Machine-learning estimates for real and hypothetical materials (not simulated directly).

Formula, Space group, Method, Result
tin bismuth antimonide (Sn3Bi2Sb6), R-3m, ML-HSE06, estimated energy gap 0.00 eV
Fm-3m YN(100) on R-3m KLaO2(10-14), -, ML-r²SCAN+rVV10 with HSE06 band edges, VBO (YN − KLaO2) 2.13 eV